## (015)-oriented orthorhombic Ru3TiO8 surface (Immm)
ML-DFT-r2SCAN results
adsorption energy of F by r2SCAN: -0.41 eV

## P42/mnm RuIn3(001) on I4/mmm K2MgH4(001)
ML-r2SCAN+rVV10 with HSE06 band edges results
valence offset (film less substrate): 2.49 eV

## junction between In0.1875Al0.375Ga0.4375As and Mg0.9375Hg0.0625S, strained to GaAs (001)
ML-HSE06 + spin-orbit coupling results
remark: this method failed a lab check
hole barrier from the first layer into the second: 2.18 eV

## Li2MnSnSe4 (Pc)
ML-DFT-r2SCAN results
bulk modulus: 32.8 GPa

## Sr4Nb2O9 (P63/m), W on Nb's site
ML-r2SCAN with HSE06 band edges results
remark: further charges may be stable
transition level above valence band (+1/0): 3.98 eV

## orthorhombic MoWS4 (Cmm2), Nb substitutional on Mo (Nb(Mo))
ML-r2SCAN+rVV10 with HSE06 band edges results
remark: further charges may be stable
transition level above valence band (+1/0): 0.01 eV

## TiN(001)–MgAl2O4(001) interface
ML-r2SCAN+rVV10 results
remark: this method failed a lab check
work of separation: 1.03 J/m²

## junction between β-Ga1.75Al0.25O3 and β-Al1.25In0.25Ga0.5O3, strained to β-Al1.25Ga0.75O3 (010)
an ML model of a dielectric-dependent hybrid + spin-orbit coupling results
remark: this method failed a lab check
hole barrier from the first layer into the second: 0.17 eV